Estimates from a network trained on simulations (not first-principles results)

SmRhPd (P-62m), (11-21) surface
functional: ML-RPBE
adsorption energy of COOH calculated with the RPBE functional: -1.53 eV

Pt2B (I4/mcm), (211) surface
functional: an ML model of the study of adsorption in HSE06 (starting from r2SCAN's structures)
E_ads of CH3 (HSE06): 0.16 eV

strontium telluride (P42/mnm), (110) surface
functional: an ML model of the study of adsorption in HSE06+D4 (starting from r2SCAN's structures)
HSE06+D4 adsorption energy of hydrogen: 1.52 eV

Rh3VS4 (P-43m), (210) surface
functional: ML-RPBE
hydrogen adsorption energy calculated with the RPBE functional: -0.12 eV

MgAl2O4 (P21/c), (100) surface
functional: an ML model of the study of adsorption in HSE06 (starting from r2SCAN's structures)
F adsorption energy (HSE06): -0.05 eV

Ti2AlN (P4/mmm), (110) surface
functional: ML-RPBE
nitrogen adsorption energy calculated with the RPBE functional: -1.91 eV

NbB2 (P6/mmm), (10-11) surface
functional: an ML model of the study of adsorption in HSE06+D4 (starting from r2SCAN's structures)
HSE06+D4 adsorption energy of nitrogen: -0.90 eV

Ti2In2Au (R-3m), (0001) surface
functional: an ML model of the study of adsorption in HSE06 (starting from r2SCAN's structures)
E_ads of CO (HSE06): -0.42 eV

Mn3Co8Si5 (Pm-3m), (110) surface
functional: ML-RPBE
oxygen adsorption energy calculated with the RPBE functional: -0.48 eV

Sr2GeO3 (P-3), (10-10) surface
functional: an ML model of the study of adsorption in HSE06+D4 (starting from r2SCAN's structures)
HSE06+D4 adsorption energy of fluorine: -0.84 eV

TaLaC2 (R-3m), (10-14) surface
functional: ML-RPBE
adsorption energy of CO calculated with the RPBE functional: -1.40 eV

Rb2NaAgSe2 (Ibam), (021) surface
functional: ML-RPBE
hydrogen adsorption energy calculated with the RPBE functional: 1.10 eV

PdGa3Ni4 (P4/mmm), (104) surface
functional: an ML model of the study of adsorption in HSE06 (starting from r2SCAN's structures)
E_ads of CH3 (HSE06): 0.71 eV

Sc2SiSe (Cmcm), (010) surface
functional: ML-r²SCAN
adsorption energy E_ads of O at the r2SCAN level: -0.34 eV

RhReN (Fmmm), (010) surface
functional: ML-RPBE
adsorption energy of CO calculated with the RPBE functional: -1.41 eV

MgNi28As8Ga3N8 (Pm), (110) surface
functional: an ML model of the study of adsorption in HSE06 (starting from r2SCAN+rVV10's structures)
O adsorption energy (HSE06): 0.44 eV

Sr3Y2P4 (Pnma), (211) surface
functional: ML-RPBE
hydrogen adsorption energy calculated with the RPBE functional: -0.35 eV

Ac5LiTe4 (I4/m), (001) surface
functional: an ML model of the study of adsorption in HSE06+D4 (starting from r2SCAN's structures)
energy of adsorption of OH from the D4-corrected HSE06 hybrid functional: -2.01 eV

Ti2ZnN MAX phase, (10-10) surface
functional: an ML model of the study of adsorption in HSE06+D4 (starting from r2SCAN's structures)
HSE06+D4 adsorption energy of sulfur: -2.96 eV

Ag2Sn(BO3)2 (R-3), (01-15) surface
functional: ML-r²SCAN
adsorption energy E_ads of Cl at the r2SCAN level: -0.09 eV

Lu2GePd2 (P4/mbm), (201) surface
functional: ML-RPBE
adsorption energy of CH3 calculated with the RPBE functional: 0.58 eV

Sr8P2N3 (C2/m), (10-1) surface
functional: ML-RPBE
oxygen adsorption energy calculated with the RPBE functional: -1.72 eV

AsBO4 (I-4), (100) surface
functional: ML-RPBE
hydrogen adsorption energy calculated with the RPBE functional: 0.19 eV

Zr2BiRuPt2Rh4 (Cm), (201) surface
functional: an ML model of the study of adsorption in HSE06+D4 (starting from r2SCAN+rVV10's structures)
energy of adsorption of CO from the D4-corrected HSE06 hybrid functional: -2.68 eV

Ni2Rh2Se5 (Pna21), (110) surface
functional: an ML model of the study of adsorption in HSE06+D4 (starting from r2SCAN's structures)
energy of adsorption of OH from the D4-corrected HSE06 hybrid functional: 0.62 eV

InRh2S4 (Fd-3m), (100) surface
functional: ML-RPBE
adsorption energy of H2O calculated with the RPBE functional: -0.42 eV

MnCr4N3 (P63/mmc), (10-10) surface
functional: an ML model of the study of adsorption in HSE06+D4 (starting from r2SCAN's structures)
HSE06+D4 adsorption energy of nitrogen: -1.37 eV

SnTe2As3 (Cc), (010) surface
functional: ML-r²SCAN
OH adsorption energy using the regularized-restored SCAN (r²SCAN) functional: 0.07 eV

IrPd7Mg2Sb6 (P-3m1), (10-10) surface
functional: an ML model of the study of adsorption in HSE06+D4 (starting from r2SCAN's structures)
energy of adsorption of CO from the D4-corrected HSE06 hybrid functional: -1.64 eV

Fe3Tc4Al (P4/mmm), (100) surface
functional: an ML model of the study of adsorption in HSE06+D4 (starting from r2SCAN+rVV10's structures)
HSE06+D4 adsorption energy of oxygen: -1.35 eV

LiHo3Sc2In3Pt8 (Immm), (100) surface
functional: an ML model of the study of adsorption in HSE06 (starting from r2SCAN's structures)
E_ads of NH3 (HSE06): -0.99 eV

Co2NiIr2PdRh10 (P4mm), (111) surface
functional: an ML model of the study of adsorption in HSE06+D4 (starting from r2SCAN+rVV10's structures)
HSE06+D4 adsorption energy of hydrogen: -0.79 eV